Properties predicted by machine learning for real and hypothetical materials (not calculations)

When NiBi2Te3Se in Pmmn is calculated with ML-DFT (r2SCAN) (remark: without LO-TO splitting), the maximum zone-center phonon frequency (no LO-TO splitting) is 199 1/cm.
When the CdxZn1−xO (x = 0.25)/AlN interface, coherently strained to (0001)-oriented AlN is calculated with ML-HSE06 + SOC (remark: this method failed a lab check), the conduction band step from Cd0.25Zn0.75O to AlN is 1.72 eV.
We ran ML-DFT (r2SCAN) on largely disordered Ni3Hf on amorphous SiO2 (remark: a learned potential made the glass; this method failed a lab check) and found that its EWF is 3.89 eV.
When Ag vacancy in Ag2ZnSnS4 in I-42m is calculated with ML-r2SCAN with HSE06 band edges (remark: further charges may be stable), the (+1/0) thermodynamic transition level above the valence band edge is 0.01 eV.
We ran ML-r2SCAN with HSE06 band edges on Li vacancy in Li3PO4 in I-42m (in the growth that favours it most) (remark: further charges may be stable) and found that its E_form (EF at midgap) is -0.63 eV.
We ran ML-r2SCAN+U on the BaCo2IrO2F7 (102) surface in P4mm (from the bulk band edges) and found that its ionization potential (IP) is 6.10 eV.
We ran ML-r2SCAN+rVV10 with HSE06 band edges on Pm-3m SrTl(110) on Fm-3m BaF2(110) (remark: this method failed a lab check) and found that its Ec − EF at the interface is 1.24 eV.
When a C substitutional on As in ordered Mg0.5Zn0.5SnAs2 in I-4 is calculated with ML-DD-RSH-CAM (remark: further charges may be stable), the (0/-1) thermodynamic transition level above the valence band edge is 0.01 eV.